Machine-learning estimates for real and hypothetical materials

Crystal  Space group  Case  Theory  Remark  Result
BiCrTe3  Ima2  -  ML-r2SCAN+U  -  magnetisation 0.222 T
CrTiAs2  P-3m1  -  ML-r2SCAN  -  reflectance (450 nm) 43.8 %
AlRu2Zr2  Cmmm  -  ML-r2SCAN  -  absorption of a small sphere in water (400 to 700 nm) 10.4 μm²/μm³
Al2MgSn2  P4/mbm  -  ML-r2SCAN  -  mean interband ε2 from 800 to 2500 nm 63.6
CeIn2Pt  Cmcm  -  ML-r2SCAN  -  reflectance (550 nm) 52.8 %
InPt6Se  P4/mmm  -  ML-r2SCAN  -  elastic constant (C44) 40.5 GPa
AlNaO8W2  C2/c  at a temperature of 300 K  ML-r2SCAN  -  median speed (heat carriers) 1.98 km/s
AgKTe3Zr  P21/m  -  ML-r2SCAN  -  gap slope with pressure -44 meV/GPa
CaS3Sn2  P21/m  -  ML-r2SCAN+rVV10 and r2SCAN  -  total infrared intensity 4123 km/mol
AgGa2LaRb  Imm2  -  ML-r2SCAN  -  absorption of a small sphere in water (400 to 700 nm) 18.6 μm²/μm³
Ag2Br6HgNa2  C2/m  -  ML-r2SCAN+SOC  -  conduction spin splitting 0.0 meV
Y4TiSe3  Cmmm  -  ML-r2SCAN+rVV10  -  cohesive energy with spin-orbit coupling 5.29 eV/atom
cubic RuSe2  -  fluorine substitutional on selenium (FSe), growth conditions giving the lowest defect formation energy  ML-r2SCAN with HSE06 band edges  further charges may be stable  formation energy with Fermi level at valence band top (charge -1) 2.83 eV
CsS5Sc3  C2/m  -  ML-r2SCAN shifted to the HSE06 gap  -  onset of direct absorption at 1 per μm 3.11 eV
Fe3La24Mg2Sc16Te10  Cm  -  ML-r2SCAN  -  largest spin moment within a sphere 2.40 μB
Ag2AuBa2  I4/mmm  -  ML-r2SCAN  -  elastic constant (C13) 23 GPa